# Approximate values from a learned model for real and hypothetical materials (not calculations)

| compound | method | remark | valence band offset ΔEv (positive if lower in the second layer) [eV] |
|---|---|---|---|
| AlAs/AlSb on GaAs(001) | ML-HSE06 with spin–orbit coupling | this method failed a lab check | -1.3 |
| junction between CdS1−xTex (x = 0.8125) and HgxZn1−xTe (x = 0.625), (001) orientation, at the in-plane lattice constant of CdTe | ML-HSE06 with spin–orbit coupling | this method failed a lab check | -0.4 |
| junction between In0.1875Ga0.8125P0.5Sb0.5 and Al0.75Ga0.25As0.9375P0.0625, (110) orientation, at the in-plane lattice constant of Al0.5Ga0.5As | ML-HSE06 with spin–orbit coupling | this method failed a lab check | 1.0 |
| junction between AlAs1−xPx (x = 0.875) and In0.5625Ga0.4375As0.625P0.375, (110) orientation, at the in-plane lattice constant of In0.3125Ga0.6875P | ML-HSE06 with spin–orbit coupling | this method failed a lab check | -1.0 |
| junction between In0.1875Al0.8125As0.875Sb0.125 and InxGa1−xAs (x = 0.5625), (001) orientation, at the in-plane lattice constant of In0.4375Al0.5625As | ML-HSE06 with spin–orbit coupling | this method failed a lab check | -0.3 |
| GaAs/AlAs0.75Sb0.25 on InP(001) | ML-HSE06 with spin–orbit coupling | this method failed a lab check | 0.4 |
| junction between AlAs1−xPx (x = 0.875) and AlxGa1−xP (x = 0.75), (001) orientation, at the in-plane lattice constant of Al0.125Ga0.875P | ML-HSE06 with spin–orbit coupling | this method failed a lab check | 0.0 |
| junction between InxGa1−xSb (x = 0.4375) and In0.25Ga0.75As0.3125P0.6875, (001) orientation, at the in-plane lattice constant of InAs | ML-HSE06 with spin–orbit coupling | this method failed a lab check | 0.6 |